| Crystal | Symmetry | Case | Method | Remark | Transition level above valence band (+1/0) [eV] |
|---|---|---|---|---|---|
| tetragonal Ag2ZnSiSe4 | I-42m | vacancy on the Se sublattice (V_Se) | ML-DD-RSH-CAM | further charges may be stable | 0.6 |
| cubic Ga3AlSb4 | P-43m | Sb-on-Al antisite defect (Sb_Al) | ML-DD-RSH-CAM | further charges may be stable | 0.9 |
| orthorhombic Mg3CaSi2 | Ibam | Ca-site Eu (Eu_Ca) | ML-r²SCAN with HSE06 band edges | further charges may be stable | 0.1 |
| CdS | Fm-3m | Cl on S's site | ML-HSE06 | further charges may be stable | 1.2 |